crystal  space group  theory  surface energy [J/m2]
Ca2ThSn2Ge2O12(0001) surface  No. 166  ML-DFT (r2SCAN)  1.01